Machine-learning estimates, not calculations

{"formula": "HfO2", "sg": "No. 14", "case": "interstitial Ru diffusion, monoclinic, net charge 0", "xc": "estimated DFT-r2SCAN", "migration barrier [eV]": 2.64}
{"formula": "diamond-cubic Ge", "sg": "Fd-3m", "case": "Zn on Ge's site next to interstitial Cr", "xc": "ML-predicted DFT-HSE06", "remark": "shallow levels aren't counted", "E(0/-) - E_VBM [eV]": 0.72}
{"formula": "theta-Al2O3", "sg": "C2/m", "case": "As on Al's site next to interstitial H", "xc": "surrogate DFT-HSE06", "pair binding energy for (As_Al–H_i)^{+} from As_Al^{0} + H_i^{+} (positive = bound) [eV]": 0.88}
{"formula": "ZrO2", "sg": "P21/c", "case": "B migration by the interstitial mechanism, monoclinic, charge +1", "xc": "ML-estimated DFT-r2SCAN", "migration barrier [eV]": 1.23}